Output of a DFT surrogate (not calculations):

With an ML model of the study of adsorption in HSE06 (starting from r2SCAN's structures), we obtain for the (105) surface of Ni2IrMn2 (space group I4mm) an E_ads(N) from HSE06 of -0.70 eV.

With an ML model of the study of adsorption in HSE06+D4 (starting from r2SCAN's structures), we obtain for the (10-13) surface of MgZnBi (space group P-3m1) a HSE06-D4 adsorption energy of OH of -1.18 eV.

Calculations on the (015) surface plane of PtIr2Mg8 (space group Immm) with ML-RPBE yield a RPBE-calculated adsorption energy E_ads for OOH of 2.01 eV.

With ML-BEEF-vdW, on RPBE's structures, we obtain for the (110) surface plane of TlHg3Sr4 (space group I4/mmm) a BEEF-vdW chlorine adsorption energy E_ads of -2.45 eV.

Calculations on the (001) surface of Mg5Hg2BeGe2Te10 (space group I-42m) with ML-RPBE yield a ΔE_O (RPBE) of 0.67 eV.

With ML-r2SCAN, we obtain for the (11-20) surface plane of Fe6HfY7Ge7 (space group P6/mmm) a fluorine adsorption energy calculated with the r²SCAN functional of -3.06 eV.

Calculations on the (11-1) surface of Zr7Sc6V14Fe12B24 (space group C2/c) with an ML model of the study of adsorption in HSE06+D4 (starting from r2SCAN's structures) yield an energy of adsorption of nitrogen from D4-corrected HSE06 of -2.80 eV.

Calculations on the (110) surface plane of V2TaC2As2 (space group P2_12_12) with ML-RPBE yield a ΔE_C (RPBE) of 2.57 eV.

Calculations on the (121) surface plane of Pt4Cu (space group I4/m) with ML-r2SCAN yield an energy of adsorption of H2O (r²SCAN meta-GGA) of -0.64 eV.

With ML-RPBE, we obtain for the (010) surface plane of PtNb (space group Cmmm) a ΔE_Cl (RPBE) of -1.50 eV.

Calculations on the (0001) surface plane of Ga2Sc2CaSr3 (space group R3m) with an ML model of the study of adsorption in HSE06+D4 (starting from r2SCAN's structures) yield a HSE06-D4 adsorption energy of NH3 of -0.86 eV.

Calculations on the (110) surface plane of Nb3Sb2Te5 (space group P4_2/mnm) with an ML model of the study of adsorption in HSE06+D4 (starting from r2SCAN's structures) yield an energy of adsorption of hydrogen from D4-corrected HSE06 of -0.49 eV.

With ML-RPBE, we obtain for the (112) surface of CdIr2As2 (space group P4/nmm) a ΔE_O (RPBE) of 0.98 eV.

Calculations on the (101) surface plane of Al11Ba3 (space group Immm) with an ML model of the study of adsorption in HSE06 (starting from r2SCAN's structures) yield an adsorption energy E_ads of CO calculated with the HSE06 hybrid functional of -0.96 eV.

Calculations on the (001) surface of SrZn2SnGe (space group I4mm) with ML-r2SCAN yield a hydrogen adsorption energy calculated with the r²SCAN functional of 0.01 eV.

With ML-r2SCAN, we obtain for the (001) surface plane of ruthenium dioxide (space group Pnma) an energy of adsorption of NH2 (r²SCAN meta-GGA) of -0.09 eV.